We used a machine-learned model to estimate what the named method would give for every value below; these are not calculations or measurements. Some random noise has been added.

With the estimated r2SCAN functional, the segregation energy per atom (most stable interface position minus a position inside the semiconductor) for substitutional Ge at the junction of Ni2Ge and Si(110) (remark: an idealized interface) works out to 0.0 eV.
For B at a site normally held by Si sitting between the YGa film and the Si(111) surface (remark: an idealized interface), estimated r2SCAN gives the segregation energy (energy change on moving the dopant from inside the semiconductor to its most stable interface site) as -0.5 eV.
The estimated r2SCAN functional places the interface segregation energy for one Cl atom in an interstitial position at the interface between amorphous La0.6Al0.4O1.5 and Ge(001) (remark: an idealized interface; a learned potential made the glass) at -2.93 eV.
Within estimated r2SCAN, the solute segregation energy (energy with the dopant at its preferred interface site less that with it in the semiconductor) for YGa on Ge(001) with substitutional Zn at the interface (remark: an idealized interface) comes to -0.92 eV.
In the estimated r2SCAN description of an interstitial Ag atom in the interfacial region of YGe (CrB type)/Si(111) (remark: an idealized interface), the segregation energy (dopant energy at the best interface site minus that inside the semiconductor) is about -1.26 eV.
Note on one Nb atom in an interstitial position at the interface that Ge(110) forms with Ni2Ge (remark: an idealized interface): bulk-to-interface segregation energy with estimated r2SCAN is about -3.1 eV.
Estimated r2SCAN | interstitial W at the buried interface of Sr5Ge3-covered SiGe(001) (remark: an idealized interface) | segregation energy (final minus initial energy as the dopant leaves the semiconductor interior for the best interface site) | -1.1 eV
For the Mn_i defect where MgIn (relaxed from COD 1538230) meets Si(001) (remark: an idealized interface), estimated r2SCAN gives the solute segregation energy (energy with the dopant at its preferred interface site less that with it in the semiconductor) as about -2.08 eV.
For Bi substituting for Si at the interface between Ni3Sb and Si(001) (remark: an idealized interface), the interfacial segregation energy expected from estimated r2SCAN is -0.7 eV.
Result for one Cr atom in an interstitial position at the buried interface of Hf-covered Ge(001) (remark: an idealized interface), estimated r2SCAN level, segregation energy (best interface site versus semiconductor bulk, negative values favour pile-up): -2.8 eV.
The estimated r2SCAN data give the segregation energy per atom (most stable interface position minus a position inside the semiconductor) for an interstitial Hf atom at the interface of Pd on Si(110) (remark: an idealized interface) as about -2.78 eV.
For the Ni2Ga3 (relaxed from COD 7221118)/Si(001) interface with substitutional Sb on the Si site (remark: an idealized interface), the segregation energy (energy change on moving the dopant from inside the semiconductor to its most stable interface site) expected from estimated r2SCAN is -0.7 eV.
[estimated r2SCAN] The interface segregation energy (lowest-energy interface site minus semiconductor bulk site) for the As-on-Si substitution located at the Si(001)/Ti3Cu4 boundary (remark: an idealized interface) is about -1.2 eV.
Evaluating the segregation energy for one Pt atom in an interstitial position at the interface of Si(001) with an overlayer of ScPt3 (remark: an idealized interface) with estimated r2SCAN gives about -2.0 eV.
Checked the estimated r2SCAN dopant segregation energy (best interface site relative to the semiconductor interior, negative if the interface is preferred) for substitutional Be sitting between the ErBi film and the Si(111) surface (remark: an idealized interface) and got -1.83 eV.
Based on estimated r2SCAN, the interface segregation energy for the S_Ge substitutional defect at the interface that Ge(001) forms with YPb3 (remark: an idealized interface) is estimated at about -3.2 eV.
The predicted interface segregation energy for B substituting for Si at the interface of SiGe(001) with an overlayer of amorphous Ti0.6Zn0.4O1.6 (remark: an idealized interface; a learned potential made the glass), using estimated r2SCAN, is about -0.4 eV.
For an interface between Rh and Si(001) containing an interstitial S atom (remark: an idealized interface), the energy of segregation (dopant at the optimal interface site minus dopant in the semiconductor) at the estimated r2SCAN level of theory is about -1.74 eV.
